ML-r²SCAN+rVV10 predicts that SnGeAs4H12I4 [P-1] has a mean electron effective mass of 0.7 electron masses.
ML-r²SCAN predicts that In3Zr4Hf2Te3 [C2/c] has a predicted band gap of 0.0 eV.
ML-r²SCAN gives amorphous Sb43La30Mg27 oxide (remark: a learned potential made the glass) a formation energy of -2.6 eV/atom.
ML-r²SCAN predicts that glassy ScSiTiOx (Sc:Si:Ti = 60:29:11) (remark: a learned potential made the glass) has a formation energy of -3.4 eV/atom.
ML-r²SCAN predicts that Ba3Li4As4 [Immm] has a mean electron effective mass of 0.5 electron masses.
an ML model of a calculation of effective masses (r²SCAN on HSE06's structure, without spin-orbit coupling) predicts that HfP2O7 [P63/m] has a mean hole mass of 5 mₑ.
ML-r²SCAN gives an isolated Sc solute atom in elemental silicon [Im-3m] a heat of solution from its element of -0.1 eV.
ML-HSE predicts that CaTe2O7 [P3_121] has a predicted band gap of 3.3 eV.
ML-r²SCAN gives RuCo3Hf4 [P4/mmm] a bulk modulus of 166 GPa.
ML-r²SCAN with HSE06 band edges predicts that Ni2In in contact with GaN(0001) (remark: this method failed a lab check) has an electron barrier of 0.8 eV.
ML-r²SCAN+rVV10 gives CdMg3Te4 [P-4m2] (temp. 300 K) an isotopically pure lattice thermal conductivity of 6 W/(m K).
ML-r²SCAN predicts that BiTb5Ba2 [P4/mmm] (remark: 4f levels left out) has a predicted band gap of 0.0 eV.
ML-HSE predicts that TlBiMgBr6 [P-31c] has a predicted band gap of 3.6 eV.
ML-r²SCAN+rVV10 predicts that amorphous Si71Mg29 oxynitride with 15% N (remark: a learned potential made the glass) has a density of 2.6 g/cm³.
ML-r²SCAN+rVV10 predicts that the PtTe/monolayer MoTe2 junction has a unrelaxed work of separation of 0.3 J/m².
ML-r²SCAN predicts that MnCaBaGeO6(010) [Pc] has a surface energy of 1.1 J/m².
ML-r²SCAN predicts that RbKCl2O6(100) [P2_1/c] (from the bulk band edges) has an ionization potential of 6.9 eV.
ML-GGA-PBEsol gives AlZnAsS [R3m] a formation energy of -0.6 eV per atom.
ML-r²SCAN predicts that Ni4NdB(211) [Imma] has a work function of 3.9 eV.
ML-r²SCAN with HSE06 band edges gives YB12 in contact with AlN(10-10) (remark: this method failed a lab check) an electron barrier of 2.3 eV.
ML-r²SCAN predicts that F dissolved in Ti at 550 K has a free energy of segregation to grain boundaries of -0.2 eV.
ML-r²SCAN+U predicts that Ni3CaSr2Sb3P6O27 [Pnma] has a hole mass of 9 m_e.
ML-r²SCAN predicts that In2SbTe [R-3m] has a bulk modulus of 51 GPa.
ML-r²SCAN gives V2TiS4 [Fm-3] a predicted band gap of 0.1 eV.